Values estimated by a neural network

[an ML model of a dielectric-dependent hybrid with spin–orbit coupling] SrTi0.5Hf0.5O3–Y0.5La0.5InO3 heterointerface, (001) orientation, at the in-plane lattice constant of LaInO3 (remark: this method failed a lab check): valence band offset Ev(first layer) − Ev(second layer) = -0.1 eV
[an ML model of the study of adsorption in HSE06 (starting from r²SCAN+rVV10's structures)] Fe2TaZn (space group Cmcm), (1 1 0) face: HSE06-calculated hydrogen adsorption energy ΔE_H = -0.8 eV
[ML-r²SCAN] Re in Pd at 800 K: intergranular segregation free energy = -0.2 eV
[ML-r²SCAN+rVV10] SrMg2Zn2HgTe6 (space group P1): bulk elastic modulus = 38 GPa
[ML-HSE06 with spin–orbit coupling] Al0.4375Ga0.5625P0.6875Sb0.3125–Al0.1875In0.8125P heterointerface, (001) orientation, at the in-plane lattice constant of GaAs (remark: this method failed a lab check): conduction band offset Ec(second layer) − Ec(first layer) = -0.1 eV
[ML-r²SCAN+rVV10 with HSE06 band edges] Fm-3m CaO(100) on Fm-3m K2O(110): valence band offset Ev(film) − Ev(substrate) = -0.7 eV
[ML-r²SCAN] a-Hf17.1Zr13.2P2.6O67.1 (remark: a learned potential made the glass): static dielectric constant ε0 = 19
[ML-r²SCAN+rVV10] a-Nb27.9Ta1.2O67.4N3.5 (remark: a learned potential made the glass): formation energy E_f = -2.8 eV/atom
[ML-r²SCAN] RhW deposited on zirconia, with 7 interfacial O atoms per nm² (remark: a learned potential made the glass): unrelaxed work of adhesion = 2.6 J/m^2
[ML-HSE06] MgCa3TiB3P3O18 (space group P31c): predicted band gap Eg = 4.7 eV
[ML-RPBE] SrPt3As (space group P4/nmm), (0 0 1) face: hydrogen adsorption energy calculated with the RPBE functional = -0.5 eV
[ML-r²SCAN] Ba3Gd4Lu4Ni3O18 (space group P21), at 300 K: κL (isotopically pure) = 2.0 W/(m K)
[ML-HSE06] NiGe2O5 (space group Cm): optical dielectric constant = 3.5
[ML-r²SCAN] Ca4CdGe2S6 (space group C2): average lattice thermal conductivity κL at room temperature without isotope scattering (Boltzmann transport equation, r2SCAN) = 1.6 W/(m K)
[an ML model of a dielectric-dependent hybrid with spin–orbit coupling] Ba0.5Sr0.5Sn0.5Ti0.5O3–Ba0.5Pb0.5Hf0.5Ti0.5O3 heterointerface, (001) orientation, at the in-plane lattice constant of Ba0.5Pb0.5SnO3 (remark: this method failed a lab check): conduction band offset Ec(second layer) − Ec(first layer) = -0.4 eV
[ML-r²SCAN+rVV10 with HSE06 band edges] KNaS (space group Pnma), N incorporated on the S sublattice, in the growth that favours it most (remark: further charges may be stable): formation energy with the Fermi level at midgap = 2.2 eV